Learned estimates of DFT results for possibly hypothetical materials (not calculations).

We ran ML-HSE06 on a learned potential's paths on Mg migration by the vacancy mechanism in Mg2(PO4)F (C2/c) (charge: 2, path: the easiest) and found that its migration barrier is 1.2 eV.
When O migration by the vacancy mechanism in Ho2Sn2O7 (Fd-3m) (charge: -2, path: the easiest) is calculated with ML-r2SCAN on a learned potential's paths, the migration barrier is 0.8 eV.
When In_i migration in Cd1 Ge1 In3 N5 (No. 20) (ion charge: 2, path: the easiest) is calculated with ML-r2SCAN on a learned potential's paths, the migration barrier is 0.8 eV.
When La vacancy (V_La) diffusion in La2 Mo1 S6 (No. 14) (ion charge: 3, path: the easiest) is calculated with ML-r2SCAN on a learned potential's paths, the migration barrier is 1.2 eV.
When B_i migration in As4 B3 In1 (No. 215) (ion charge: 3, path: the easiest) is calculated with ML-HSE06 on a learned potential's paths, the migration barrier is 1.0 eV.
When Mg vacancy (V_Mg) diffusion in Mg6 O8 Pd1 (No. 225) (ion charge: 2, path: the easiest) is calculated with ML-HSE06 on a learned potential's paths, the migration barrier is 0.9 eV.
We ran ML-r2SCAN on a learned potential's paths on Y_i migration in In1 O6 Y3 (No. 206) (ion charge: 3, path: the easiest) and found that its migration barrier is 1.6 eV.
We ran ML-HSE06 on a learned potential's paths on O vacancy (V_O) diffusion in Bi3 La1 O15 Ta3 Y1 (No. 148) (ion charge: -2, path: the easiest) and found that its migration barrier is 0.7 eV.